the In0.625Ga0.375As0.8125P0.1875/germanium heterojunction (substrate: InP(110)) was studied in ML-HSE06 with spin–orbit coupling (remark: this method failed a lab check), where its electron barrier from the first layer into the second equals -0.09 eV.
amorphous Si24.8Ca5.5P4.1O65.5 was studied in ML-r2SCAN+rVV10 (remark: a learned potential made the glass), where its Young's modulus equals 61 GPa.
Ra2SrTh2Bi (space group P1, #1) was studied in ML-r²SCAN, where its predicted band gap equals 0.00 eV.
the silica(101) [P43212]/tetragonal barium titanate (100) heterojunction was studied in ML-r2SCAN+rVV10 with HSE06 band edges, where its valence offset (film less substrate) equals -1.34 eV.
A neutral O vacancy in Ca2YRuO6 (space group P21/c) (O-rich) was studied in ML-r²SCAN, where its formation energy equals 4.23 eV.
Within ML-r2SCAN+rVV10, the (001) surface of Y3Cu2Bi2 (space group Immm) is found to have a work function of 3.12 eV.
Y2ScIrS8 (space group P4/mbm) was studied in ML-r²SCAN, where its plasma frequency equals 2.76 eV.
Within ML-r2SCAN+rVV10, ScPt3Ge (space group P4mm) is found to have a formation energy of -0.89 eV/atom.
Lithium vacancy hopping in CsLiCdCl4 (space group Imma, #74) (ion charge: 1, path: the easiest) was studied in ML-r2SCAN+rVV10 on a learned potential's paths, where its migration barrier equals 0.36 eV.
Mn5Ge (space group P21/m, #11) was studied in ML-r²SCAN, where its predicted band gap equals 0.00 eV.
Within ML-r2SCAN with HSE06 band edges, an aluminum substitutional on silicon (AlSi) in NaSi (space group C2/c, #15) (remark: further charges may be stable) is found to have a transition level above valence band (+1/0) of 0.24 eV.
amorphous silicon-nitrogen-oxygen-hydrogen (86 at.% Si, 5 at.% N, 4 at.% O and 5 at.% H, mass density 2.258 g cm⁻³) was studied in ML-r2SCAN+rVV10 (remark: a learned potential made the glass), where its formation energy equals -0.01 eV/atom.
a-Al2O3 with a largely disordered BeTi metal gate was studied in ML-r²SCAN (remark: a learned potential made the glass), where its unrelaxed work of separation equals 4.01 J/m².
Within ML-r2SCAN+rVV10, amorphous W51Y41Zr8 oxynitride with 48% N (remark: a learned potential made the glass) is found to have a density of 6.92 g/cm³.
amorphous In70Al16Ge10Nb4 oxide was studied in ML-r2SCAN with HSE06's shift (remark: a learned potential made the glass; this method failed a lab check), where its predicted Tauc gap equals 2.73 eV.
Within ML-r²SCAN, Y3Cu2Zn7 (space group R-3m) is found to have a shear modulus of 43.2 GPa.